crystal	space group	system	functional	remark	result
orthorhombic TaK₂CsTe₄	No. 62	-	ML-HSE06	-	estimated energy gap 2.17 eV
monoclinic Cu₄Co₃Ti₃O₁₆Te₂	No. 8	-	ML-r²SCAN+U	-	estimated energy gap 0.89 eV
IrInSn	P4332	-	ML-r2SCAN	-	bulk elastic modulus 130 GPa
film of crystalline Ti₃MoN₄ on a-SiO₂	-	-	ML-r2SCAN	a learned potential made the glass; this method failed a lab check	effective gate work function φ_m,eff 3.57 eV
non-crystalline Si₂₆.₁B₆.₄Al₃.₄Ba₁.₉O₄₉.₂N₁₃.₁	-	-	ML-r²SCAN+rVV10	a learned potential made the glass	mass density ρ_m 2.57 g/cm3
film of IrO₂ (110) on CdCN₂ (11-20)	-	-	ML-r²SCAN+rVV10 with HSE06 band edges	this method failed a lab check	electron Schottky barrier 2.37 eV
Mg2HgSe2	P3c1	-	ML-HSE06	-	ion-clamped dielectric constant 5.87
orthorhombic ThCrPrP₃	No. 44	neutral P vacancy (V(P)), P-rich	ML-r²SCAN+rVV10	-	energy of formation 2.78 eV
Sr3Co(CN)3	P63/m	Sr migration by the vacancy mechanism, charge: 2, path: the easiest	ML-HSE06 on a learned potential's paths	-	diffusion barrier 1.29 eV
V₄As₃ contact on Si (001), with interfacial Hf	-	-	ML-r2SCAN	-	energy per unit interface area 0.90 J/m^2
Cd3NiSnGeO8	Immm	-	ML-r²SCAN+U	-	effective hole mass 2.50 mₑ
tetragonal Au₉HgGaNb₂Ti	No. 123	-	ML-r2SCAN	-	plasma frequency ω_p 4.63 eV
VNi₃ contact on Si (111), with interfacial Zn	-	-	ML-r2SCAN	-	energy per unit interface area -0.01 J/m^2
monoclinic NbTaAs₂O₁₀	No. 9	-	ML-r2SCAN	-	ion-clamped dielectric constant 3.86
tetragonal Co₉MoTa₂(110) surface	No. 123	-	ML-r2SCAN	-	surface formation energy 2.91 J/m^2
Si₃Ge (112) [diamond structure (110)] grown on hexagonal CuAlO₂ (10-10)	-	-	ML-r²SCAN+rVV10 with HSE06 band edges	-	ΔE_v (Si₃Ge relative to CuAlO₂) 1.66 eV
1L-MoSSe (Se side down) on a Cd (0001) electrode	-	-	ML-r²SCAN+rVV10	-	unrelaxed separation energy per unit area 0.46 J/m^2
K₂S₃ (010) grown on BaTe (100)	-	-	ML-r²SCAN+rVV10 with HSE06 band edges	-	ΔE_v (K₂S₃ relative to BaTe) -0.57 eV
1L-arsenene on an Au (100) electrode	-	-	ML-r²SCAN+rVV10 with HSE06 band edges	this method failed a lab check	electron Schottky barrier 0.73 eV
non-crystalline Si₁₇.₄Zr₈.₄Nb₆.₅O₆₇.₇	-	-	ML-r2SCAN	a learned potential made the glass	total dielectric constant (electronic + ionic) 8.9
amorphous Al0.7B0.3O1.5 on 4H-SiC	-	-	ML-r²SCAN with hybrid band edges	a learned potential made the glass; this method failed a lab check	ΔE_c (Al₀.₇B₀.₃O₁.₅ relative to 4H-SiC) 1.51 eV
hexagonal Cu₃ZnO₆H₆Cl₂(11-20) surface	No. 188	-	ML-r²SCAN+U	-	surface formation energy 0.51 J/m^2
monolayer ZrS3 on CuZn(110)	-	-	ML-r²SCAN+rVV10	-	unrelaxed separation energy per unit area 0.69 J/m^2
1L-h-BN on a V (110) electrode	-	-	ML-r²SCAN+rVV10 with HSE06 band edges	this method failed a lab check	electron Schottky barrier 1.95 eV
monoclinic TiMnCaSrO₆	No. 7	at 300 K	ML-r2SCAN	-	lattice contribution to thermal conductivity in the isotopically pure limit 4.2 W/(m·K)
triclinic Y₃CsSi₂O₁₀	No. 2	O self-interstitial (Oᵢ)	ML-r²SCAN with HSE06 band edges	further charges may be stable	acceptor ionization energy (-1/0) 2.31 eV
non-crystalline Zr₁₅.₇Hf₁₂.₆La₁₀O₄₂N₁₉.₇	-	-	ML-r²SCAN+rVV10	a learned potential made the glass	mass density ρ_m 7.05 g/cm3
non-crystalline ZrAsTe (atomic ratio Zr:As:Te = 9:28:63)	-	-	ML-HSE06	a learned potential made the glass	estimated energy gap excluding band tails 1.35 eV
a-CoFeP (atomic ratio Co:Fe:P = 69:5:26)	-	-	ML-r2SCAN	a learned potential made the glass	ΔE_f -0.18 eV per atom
NbRh₃ contact on Si (110)	-	-	ML-r²SCAN with HSE06 band edges	this method failed a lab check	electron Schottky barrier 0.63 eV
orthorhombic Zn₃AuBa₂(133) surface	No. 69	-	ML-r2SCAN	-	surface formation energy 0.58 J/m^2
Y6Cu2In	Immm	-	ML-r2SCAN	-	bulk elastic modulus 55 GPa